Surrogate-model predictions

Crystal & Space group & System & Functional & Remark & Result \\
\hline
β-Si$_{3}$N$_{4}$ & - & substitutional C on the Si site adjacent to substitutional C on the Si site & ML-predicted HSE06 & shallow levels aren't counted & transition level below conduction band (-2/-4) 0.92 eV \\
monoclinic HfO$_{2}$ & P2$_{1}$/c, monoclinic & substitutional Ti on the Hf site adjacent to substitutional Be on the Hf site & surrogate HSE06 & shallow levels aren't counted & transition level below conduction band (-3/-4) 0.05 eV \\